Machine-learning estimates, not calculations

At the ML-estimated HSE06 hybrid DFT level, the (Zr_Hf–Te_O) defect complex in m-hafnium dioxide (remark: shallow levels aren't counted) shows a transition level above valence band (+6/+4) of 0.89 eV.

At the ML-estimated HSE06 hybrid DFT level, a vacancy of Si next to interstitial Ni in 4H-SiC [P63mc] shows a binding energy (positive if they attract) (between neutral defects) of 3.08 eV.